formula  theory  remark  formation energy per atom (E$_{form}$) [eV/atom]
a-SiMgPO$_x$ (Si:Mg:P = 54:38:8)  ML-r2SCAN+rVV10  a learned potential made the glass  -2.94
amorphous Sn85Ge9Zn6 oxide  ML-r2SCAN+rVV10  a learned potential made the glass  -1.72
amorphous magnesium strontium lead oxide (Sr/(Mg+Sr+Pb) = 0.35, Pb/(Mg+Sr+Pb) = 0.17)  ML-r2SCAN+rVV10  a learned potential made the glass  -2.62
amorphous Zr55Si45 oxide  ML-r2SCAN+rVV10  a learned potential made the glass  -3.31
a-Si-Mg-O-N (cation ratio Si:Mg = 88:12, N/(N+O) = 0.68)  ML-r2SCAN+rVV10  a learned potential made the glass  -1.62
a-ZrTaNbO$_x$ (Zr:Ta:Nb = 38:32:30)  ML-r2SCAN+rVV10  a learned potential made the glass  -3.19
Co–Fe–Sc–B amorphous alloy (51 at.% Co, 31 at.% Fe, 7 at.% Sc and 11 at.% B)  ML-DFT-r2SCAN  a learned potential made the glass  0.00
a-LaAlSiO$_x$ (La:Al:Si = 47:35:18)  ML-r2SCAN+rVV10  a learned potential made the glass  -3.47
a-Lu–Bi–In–Se (25 at.% Lu, 19 at.% Bi, 8 at.% In and 48 at.% Se)  ML-r2SCAN+rVV10  a learned potential made the glass  -1.03
a-In–Ge–Te–Se (22 at.% In, 29 at.% Ge, 16 at.% Te and 33 at.% Se)  ML-r2SCAN+rVV10  a learned potential made the glass  -0.22
amorphous Ni47W30Cr23 oxide  ML-r2SCAN+rVV10  a learned potential made the glass  -2.09
Fe–Ta–Si amorphous alloy (77 at.% Fe, 14 at.% Ta and 9 at.% Si)  ML-DFT-r2SCAN  a learned potential made the glass  0.05